Approximate values from a learned model:

[ML-r2SCAN meta-GGA] B2SbP (space group P-4m2), (001) surface: estimated surface band gap = 0.00 eV
[ML-r2SCAN+rVV10] Y3BiSe6(110) (space group Cmc2_1): estimated surface band gap = 1.27 eV
[ML-r2SCAN meta-GGA] NaMoF3(110) (space group I4/mcm): estimated surface band gap = 2.70 eV
[ML-r2SCAN+rVV10] sodium tetrabromoaluminate(100) (space group Pnma): estimated surface band gap = 4.82 eV